Estimates from a network trained on simulations for materials that may not exist:

When NiCoVMo<sub>4</sub>C<sub>7</sub>N<sub>7</sub>SeS<sub>7</sub>Cl<sub>6</sub> (space group P-3) is calculated with ML-r2SCAN+rVV10, the predicted energy gap is 0.48 eV.
When ordered Sc<sub>0.5</sub>Ga<sub>0.5</sub>N (space group Pna2<sub>1</sub>) is calculated with ML-DFT (r2SCAN), the predicted energy gap is 3.33 eV.
We ran ML-r2SCAN+U on Hg3TiFe2O8 (space group P4/mbm) and found that its predicted energy gap is 1.19 eV.
When Sc<sub>2</sub>MgRh<sub>4</sub>Ga (space group P4/mmm) is calculated with ML-DFT (r2SCAN), the predicted energy gap is 0.00 eV.
When Y<sub>4</sub>CO<sub>2</sub>P (space group I4/mmm) is calculated with ML-DFT (r2SCAN), the predicted energy gap is 0.00 eV.
We ran ML-DFT (r2SCAN) on Ti2W4Al3C3 (space group P4/mmm) and found that its predicted energy gap is 0.00 eV.
When Sc3Ir2 (space group I4/mcm) is calculated with ML-DFT (r2SCAN), the predicted energy gap is 0.00 eV.
We ran ML-DFT (r2SCAN) on Y<sub>3</sub>Pt<sub>2</sub>Ba<sub>3</sub> (space group Cmcm) and found that its predicted energy gap is 0.00 eV.
When Ca4MnO6 (space group Cmcm) is calculated with ML-DFT (r2SCAN), the predicted energy gap is 2.14 eV.
When CsLi2YP2 (space group P-3m1) is calculated with ML-r2SCAN+rVV10, the predicted energy gap is 0.86 eV.
We ran ML-r2SCAN+rVV10 on Hf<sub>3</sub>TiTlSbO<sub>10</sub> (space group P4/nmm) and found that its predicted energy gap is 1.81 eV.
When Pm<sub>2</sub>InTe (space group Cmcm) is calculated with ML-r2SCAN+rVV10 (remark: 4f levels left out), the predicted energy gap is 0.00 eV.
When Rb<sub>3</sub>GeAsSe<sub>5</sub> (space group P2<sub>1</sub>/c) is calculated with ML-r2SCAN+rVV10, the predicted energy gap is 2.05 eV.
When RbSrPb<sub>2</sub>IBr<sub>6</sub> (space group I-4m2) is calculated with ML-DFT (r2SCAN), the predicted energy gap is 3.06 eV.
We ran ML-r2SCAN+rVV10 on Sr<sub>2</sub>Ag<sub>2</sub>SeTeCl<sub>2</sub> (space group P4/nmm) and found that its predicted energy gap is 1.46 eV.
We ran ML-DFT (r2SCAN) on TiCoSb<sub>2</sub> (space group P4/nmm) and found that its predicted energy gap is 0.00 eV.
When Cs2Rb3SrTbBr4Cl6 (space group Fm-3m) is calculated with ML-r2SCAN+rVV10 (remark: 4f levels left out), the predicted energy gap is 5.28 eV.
When Si3SbAsO10 (space group Pm) is calculated with ML-TASK, the predicted energy gap is 5.34 eV.
When La<sub>2</sub>Rh<sub>3</sub>Al<sub>9</sub> (space group C2/c) is calculated with ML-DFT (r2SCAN), the predicted energy gap is 0.00 eV.
We ran ML-DFT (r2SCAN) on Ra<sub>2</sub>SbTe<sub>3</sub> (space group Immm) and found that its predicted energy gap is 0.00 eV.
We ran ML-DFT (r2SCAN) on TmGaSi (space group Pmmn) (remark: 4f levels left out) and found that its predicted energy gap is 0.00 eV.
When RbCdB<sub>3</sub>O<sub>6</sub> (space group P2<sub>1</sub>/m) is calculated with ML-DFT (r2SCAN), the predicted energy gap is 4.22 eV.
We ran ML-DFT (r2SCAN) on ordered Hf<sub>2</sub>InSb<sub>0.5</sub>P<sub>0.5</sub> (space group P-3m1) and found that its predicted energy gap is 0.00 eV.
When Ta<sub>2</sub>VPd<sub>9</sub> (space group P4/mmm) is calculated with ML-DFT (r2SCAN), the predicted energy gap is 0.00 eV.